{"compound": "Fd-3m CoAl2O4(110) on P63/mmc InSe(0001)", "method": "ML-r2SCAN+rVV10 with HSE06 band edges", "valence offset (film less substrate) [eV]": -1.26}